Rough figures, taken from calculations and perturbed at random.

Going by approximate DFT (r2SCAN), the upper bound on the migration barrier (in all three dimensions) for diffusion of the Ca_Al-v_Al complex in corundum Al2O3 (4- charge state) (remark: 2 of the search's elastic bands or relaxations gave no result, which could hide a lower path; The guest and the vacancy have formal charges of one sign, so they may repel, and be kept together only by the definition) should be 3.09 eV.
The approximate hybrid DFT (HSE06) value of the top of the highest hop in which the guest moves for diffusion of the S_Si-v_Si complex in diamond-cubic Si (neutral charge state) (remark: By r2SCAN's final energies the form with 2 unpaired electrons is 0.03 eV lower, but its own barrier failed a test; By HSE06's final energies the form with 2 unpaired electrons is 0.12 eV lower, but its own barrier failed a test) is 1.64 eV.
Approximate hybrid DFT (HSE06) puts the metastable transition level below conduction band (+2/+1) for the complex formed by a Na-for-Zn substitution and a N-for-O substitution in wurtzite ZnO (P6_3mc) at about 1.8 eV.
The segregation energy (from the interior of Si0.75Ge0.25) obtained with approximate hybrid DFT (HSE06) for the Na interstitial at the interface between Si0.75Ge0.25 and the Si(001) substrate (1.69·10¹⁴ at./cm²) (remark: the alloy is an ordered stand-in) is about 0.06 eV.
Next is a LaRu2(111) (Fd-3m)/TeO3(01-12) (R-3c) stack (remark: this method failed a lab check: a barrier's change between two metals on one substrate), where approximate r²SCAN+rVV10 with HSE06 band edges puts the electron barrier at about -0.7 eV.
Approximate DFT (r2SCAN) | a-HfO2 with a crystalline HfAlN2 overlayer, with 4.5 O/nm² at the interface (remark: a learned potential made the glass) | unrelaxed work of separation | 5.1 J/m²
For Si0.5Ge0.5 on Ge(001) with a substitutional C impurity (Ge or Si site) at the interface (1.55·10¹⁴ at./cm²) (remark: the alloy is an ordered stand-in), we find the approximate DFT (r2SCAN) segregation energy (from the interior of Ge) to be about -0.3 eV.
In approximate DFT (r2SCAN), the lowest energy found relative to the nearest pair (charge -1, 4.23 Å apart) associated with C on O's site next to Si on Ga's site in β-Ga2O3 (C2/m) is 0.07 eV.
Density functional theory with approximate r²SCAN+rVV10 with HSE06 band edges puts the hole barrier from the lower sheet into the upper for an InSe/HfNBr heterobilayer (remark: this method failed a lab check: barrier for holes) at about -0.38 eV.
